{"compound": "Cu₂CdSiS₄(110)/GaP(110) heterointerface", "method": "ML-r2SCAN+rVV10 with HSE06 band edges", "valence band offset ΔEv (positive if lower in GaP) [eV]": -0.2}
{"compound": "SrSe(100)/ZnO(101̄0) heterointerface", "method": "ML-r2SCAN+rVV10 with HSE06 band edges", "valence band offset ΔEv (positive if lower in ZnO) [eV]": 1.1}
{"compound": "K₂SO₄(100)/ZrS₂(0001) heterointerface", "method": "ML-r2SCAN+rVV10 with HSE06 band edges", "valence band offset ΔEv (positive if lower in ZrS₂) [eV]": 0.1}
{"compound": "ZnGa₂Te₄(100)/SrO(100) heterointerface", "method": "ML-r2SCAN+rVV10 with HSE06 band edges", "valence band offset ΔEv (positive if lower in SrO) [eV]": -0.2}
{"compound": "P42/mnm MgF2(101) on R3m CsGeI3(11-20)", "method": "ML-r2SCAN+rVV10 with HSE06 band edges", "valence band offset ΔEv (positive if lower in CsGeI₃) [eV]": -5.1}
{"compound": "BaMg₂P₂(0001)/HfSe₂(0001) heterointerface", "method": "ML-r2SCAN+rVV10 with HSE06 band edges", "valence band offset ΔEv (positive if lower in HfSe₂) [eV]": 0.6}
{"compound": "Mg₂NF(101)/CaZnF₄(001) heterointerface", "method": "ML-r2SCAN+rVV10 with HSE06 band edges", "valence band offset ΔEv (positive if lower in CaZnF₄) [eV]": 4.8}
{"compound": "RuGe(100)/ScVO₄(101) heterointerface", "method": "ML-r2SCAN+rVV10 with HSE06 band edges", "valence band offset ΔEv (positive if lower in ScVO₄) [eV]": 3.1}
{"compound": "ZnCO₃(101̄4)/BaO(100) heterointerface", "method": "ML-r2SCAN+rVV10 with HSE06 band edges", "valence band offset ΔEv (positive if lower in BaO) [eV]": -3.6}
{"compound": "trigonal Si₃N₄(101̄0)/FeSi(100) heterointerface, coincidence cell 3", "method": "ML-r2SCAN+rVV10 with HSE06 band edges", "valence band offset ΔEv (positive if lower in FeSi) [eV]": -1.3}
{"compound": "MgF₂(100)/Ga₂AsP(112) [zincblende (110)] heterointerface", "method": "ML-r2SCAN+rVV10 with HSE06 band edges", "valence band offset ΔEv (positive if lower in Ga₂AsP) [eV]": -6.5}
{"compound": "hexagonal BN(0001)/ScTaO₄(010) heterointerface", "method": "ML-r2SCAN+rVV10 with HSE06 band edges", "valence band offset ΔEv (positive if lower in ScTaO₄) [eV]": 1.4}
{"compound": "Pb₂ZrTiO₆(110) [perovskite (100)]/BaZnOS(010) heterointerface", "method": "ML-r2SCAN+rVV10 with HSE06 band edges", "valence band offset ΔEv (positive if lower in BaZnOS) [eV]": 0.3}
{"compound": "ZrS₂(0001)/ZrSe₃(101) heterointerface", "method": "ML-r2SCAN+rVV10 with HSE06 band edges", "valence band offset ΔEv (positive if lower in ZrSe₃) [eV]": -1.2}
{"compound": "RbErS₂(101̄4)/Sb₂S₃(100) heterointerface", "method": "ML-r2SCAN+rVV10 with HSE06 band edges", "remark": "4f levels left out", "valence band offset ΔEv (positive if lower in Sb₂S₃) [eV]": 0.1}
{"compound": "MgS(100)/Ba₄As₂O(001) heterointerface", "method": "ML-r2SCAN+rVV10 with HSE06 band edges", "valence band offset ΔEv (positive if lower in Ba₄As₂O) [eV]": -1.6}
{"compound": "P-4m2 AlInAs2(001) [zincblende (100)] on Fm-3m YN(100), fit 2", "method": "ML-r2SCAN+rVV10 with HSE06 band edges", "valence band offset ΔEv (positive if lower in YN) [eV]": 0.6}
{"compound": "In₂Si₂O₇(010)/Mg₂PN₃(100) heterointerface", "method": "ML-r2SCAN+rVV10 with HSE06 band edges", "valence band offset ΔEv (positive if lower in Mg₂PN₃) [eV]": -2.5}
{"compound": "La₂O₂S(0001)/YF₃(101) heterointerface", "method": "ML-r2SCAN+rVV10 with HSE06 band edges", "valence band offset ΔEv (positive if lower in YF₃) [eV]": 4.4}
{"compound": "InAs(111)A/BaO₂H₂(101̄) heterointerface", "method": "ML-r2SCAN+rVV10 with HSE06 band edges", "valence band offset ΔEv (positive if lower in BaO₂H₂) [eV]": 3.4}
{"compound": "InGa₃N₄(010) [wurtzite (11-20)]/ErAuSn(110) heterointerface", "method": "ML-r2SCAN+rVV10 with HSE06 band edges", "remark": "4f levels left out", "valence band offset ΔEv (positive if lower in ErAuSn) [eV]": -2.0}
{"compound": "SnTe(100)/InAs(100) heterointerface", "method": "ML-r2SCAN+rVV10 with HSE06 band edges", "valence band offset ΔEv (positive if lower in InAs) [eV]": 0.7}
{"compound": "Nb₂O₅(001)/Si₂CN₄(100) heterointerface", "method": "ML-r2SCAN+rVV10 with HSE06 band edges", "valence band offset ΔEv (positive if lower in Si₂CN₄) [eV]": -1.5}
{"compound": "PbF₂(111)/PtS(101) heterointerface", "method": "ML-r2SCAN+rVV10 with HSE06 band edges", "valence band offset ΔEv (positive if lower in PtS) [eV]": -2.4}
{"compound": "AgInS₂(110)/SrSi₆N₈(100) heterointerface", "method": "ML-r2SCAN+rVV10 with HSE06 band edges", "valence band offset ΔEv (positive if lower in SrSi₆N₈) [eV]": 1.0}
{"compound": "CsF(110)/LaBr₃(112̄0) heterointerface", "method": "ML-r2SCAN+rVV10 with HSE06 band edges", "valence band offset ΔEv (positive if lower in LaBr₃) [eV]": 0.7}
{"compound": "GaP(110)/Bi₂S₃(100) heterointerface", "method": "ML-r2SCAN+rVV10 with HSE06 band edges", "valence band offset ΔEv (positive if lower in Bi₂S₃) [eV]": 1.1}
{"compound": "Pnma NdScO3(101) on I4mm Pb2ZrTiO6(110) [perovskite (100)]", "method": "ML-r2SCAN+rVV10 with HSE06 band edges", "remark": "4f levels left out", "valence band offset ΔEv (positive if lower in Pb₂ZrTiO₆) [eV]": -0.8}
{"compound": "BaO(100)/Tl₂O(0001) heterointerface", "method": "ML-r2SCAN+rVV10 with HSE06 band edges", "valence band offset ΔEv (positive if lower in Tl₂O) [eV]": 0.3}
{"compound": "LiCl(100)/MgGeAs₂(001) heterointerface", "method": "ML-r2SCAN+rVV10 with HSE06 band edges", "valence band offset ΔEv (positive if lower in MgGeAs₂) [eV]": -3.7}
{"compound": "P63mc AlN(10-10) on P4mm PbTiO3(100)", "method": "ML-r2SCAN+rVV10 with HSE06 band edges", "valence band offset ΔEv (positive if lower in PbTiO₃) [eV]": 0.2}
{"compound": "Fdd2 TiP2S6(110) on Fm-3m MgO(100)", "method": "ML-r2SCAN+rVV10 with HSE06 band edges", "valence band offset ΔEv (positive if lower in MgO) [eV]": -0.4}